* (1 1 2) tetragonal AuNiSi4 surface (I41/amd, No. 141): ML-RPBE DFT-RPBE OH adsorption energy -0.65 eV
* (1 1 1) orthorhombic nickel monophosphide surface (Cmc21, No. 36): ML-RPBE DFT-RPBE CO adsorption energy -0.82 eV